Machine-learning estimates, not calculations

ML-DFT-HSE06 predicts that Sb on Al's site next to interstitial O in α-Al2O3 [R-3c] has an E_bind for neutral pair from neutral constituents (positive means attraction) of 3.29 eV. estimated DFT-HSE06 gives a complex of a substitutional Sb impurity and an interstitial vanadium atom in diamond cubic silicon [Fd-3m, cubic] an E_bind for n-type limit, EF = Ec (positive means attraction) of 0.34 eV. ML-DFT-HSE06 predicts that In on Hf's site next to interstitial Co in monoclinic HfO2 [P21/c] has an E_bind for In_{Hf}[−] + Co_{i}[2+] → (In_{Hf}–Co_{i})[+] (positive means attraction) of 0.78 eV. ML-estimated DFT-HSE06 predicts that a complex of Cd substituting for Al and Sc substituting for Al in w-aluminum nitride has an E_bind for EF = Ev + Eg/2 (positive means attraction) of 0.03 eV. ML-estimated DFT-HSE06 predicts that a complex of I substituting for O and an interstitial H atom in α-quartz silica [P3221, trigonal] has an E_bind for n-type limit, EF = Ec (positive means attraction) of 0.75 eV. surrogate DFT-HSE06 gives a complex of K substituting for Ga and P substituting for In in monoclinic InGaZnO4 (IGZO) [P2/m, monoclinic] (ordered alloy structure) an E_bind for K_{Ga}[0] + P_{In}[2+] → (K_{Ga}–P_{In})[2+] (positive means attraction) of 1.02 eV. ML-estimated DFT-HSE06 gives a complex of an As antisite on the Ga site and In substituting for Ga in cubic gallium arsenide an E_bind for As_{Ga}[0] + In_{Ga}[0] → (As_{Ga}–In_{Ga})[0] (positive means attraction) of 0.08 eV. surrogate DFT-HSE06 predicts that a complex of Mn substituting for Si and a Si vacancy in sinoite (disilicon dinitride oxide) has an E_bind for neutral pair from neutral constituents (positive means attraction) of 1.31 eV. surrogate DFT-HSE06 gives a complex of Ga substituting for Ge and Se substituting for O in tetragonal germanium dioxide an E_bind for Ga_{Ge}[0] + Se_{O}[4+] + h⁺ → (Ga_{Ge}–Se_{O})[5+] (positive means attraction) of 2.09 eV. ML-DFT-HSE06 predicts that a complex of Ca substituting for Zn and a S vacancy in zinc blende ZnS has an E_bind for EF = Ev + Eg/2 (positive means attraction) of 0.65 eV. estimated DFT-HSE06 predicts that B on Si's site next to Cd on Si's site in zinc-blende SiGe [F-43m] (an ordered alloy) has an E_bind for neutral pair from neutral constituents (positive means attraction) of 0.3 eV. surrogate DFT-HSE06 gives a complex of C substituting for O and Mn substituting for Zr in monoclinic HfZrO4 (HZO) [Pc, monoclinic] (ordered alloy structure) an E_bind for C_{O}[6+] + Mn_{Zr}[2−] → (C_{O}–Mn_{Zr})[4+] (positive means attraction) of 3.78 eV. ML-predicted DFT-HSE06 predicts that a complex of an interstitial Cl atom and an interstitial Na atom in zinc blende gallium antimonide has an E_bind for neutral pair from neutral constituents (positive means attraction) of 0.87 eV. surrogate DFT-HSE06 gives a complex of Mg substituting for Si and a Si antisite on the C site in 4H-silicon carbide an E_bind for p-type limit, EF = Ev (positive means attraction) of 3.01 eV. ML-estimated DFT-HSE06 predicts that a vacancy of O next to interstitial C in bixbyite In2O3 [Ia-3] has an E_bind for V_{O}[2+] + C_{i}[4+] → (V_{O}–C_{i})[6+] (positive means attraction) of -2.34 eV. ML-predicted DFT-HSE06 gives a complex of C substituting for N and an interstitial Cl atom in hexagonal gallium nitride an E_bind for C_{N}[+] + Cl_{i}[+] → (C_{N}–Cl_{i})[2+] (positive means attraction) of 1.06 eV. ML-estimated DFT-HSE06 predicts that a complex of a substitutional Cd impurity and a substitutional S impurity in diamond-cubic germanium has an E_bind for p-type limit, EF = Ev (positive means attraction) of 1.9 eV. surrogate DFT-HSE06 gives a complex of an interstitial Cl atom and an interstitial K atom in cubic yttrium oxide [Ia-3, cubic] an E_bind for Cl_{i}[−] + K_{i}[+] → (Cl_{i}–K_{i})[0] (positive means attraction) of 0.57 eV. ML-DFT-HSE06 gives Sr on Zr's site next to interstitial Co in monoclinic ZrO2 [P21/c] an E_bind for Sr_{Zr}[0] + Co_{i}[3+] → (Sr_{Zr}–Co_{i})[3+] (positive means attraction) of 0.44 eV. estimated DFT-HSE06 predicts that a complex of Re substituting for B and a B vacancy in h-boron nitride has an E_bind for Re_{B}[0] + V_{B}[−] → (Re_{B}–V_{B})[−] (positive means attraction) of 4.17 eV. surrogate DFT-HSE06 predicts that F on Te's site next to Hf on Cd's site in zinc-blende CdTe [F-43m] has an E_bind for F_{Te}[−] + Hf_{Cd}[0] → (F_{Te}–Hf_{Cd})[−] (positive means attraction) of 1.09 eV. ML-estimated DFT-HSE06 predicts that As on Ga's site next to Mg on Ga's site in beta-Ga2O3 [C2/m] has an E_bind for As_{Ga}[0] + Mg_{Ga}[−] → (As_{Ga}–Mg_{Ga})[−] (positive means attraction) of 0.1 eV. ML-estimated DFT-HSE06 predicts that a complex of Nb substituting for B and W substituting for B in cubic boron arsenide [F-43m, cubic] has an E_bind for Nb_{B}[0] + W_{B}[+] → (Nb_{B}–W_{B})[+] (positive means attraction) of 0.46 eV. ML-estimated DFT-HSE06 gives a complex of Mg substituting for Mo and N substituting for S in 2H-molybdenum disulfide an E_bind for n-type limit, EF = Ec (positive means attraction) of -0.9 eV. surrogate DFT-HSE06 gives a complex of Na substituting for Ce and a Ce vacancy in ceria (CeO2) [Fm-3m, cubic] an E_bind for Na_{Ce}[3−] + V_{Ce}[0] → (Na_{Ce}–V_{Ce})[3−] (positive means attraction) of 0.89 eV. ML-estimated DFT-HSE06 gives a complex of a Sc vacancy and an interstitial K atom in cubic scandium oxide [Ia-3, cubic] an E_bind for neutral pair from neutral constituents (positive means attraction) of 5.6 eV. estimated DFT-HSE06 gives a complex of In substituting for W and Sn substituting for W in 2H-tungsten disulfide an E_bind for In_{W}[2−] + Sn_{W}[2−] → (In_{W}–Sn_{W})[4−] (positive means attraction) of -1.72 eV. surrogate DFT-HSE06 predicts that a complex of Sb substituting for Si and Sc substituting for Si in β-silicon nitride [P63/m, hexagonal] has an E_bind for p-type limit, EF = Ev (positive means attraction) of 0.23 eV. ML-estimated DFT-HSE06 gives Al on Si's site next to W on Si's site in HfSiO4 [I41/amd] an E_bind for Al_{Si}[−] + W_{Si}[−] → (Al_{Si}–W_{Si})[2−] (positive means attraction) of -0.3 eV.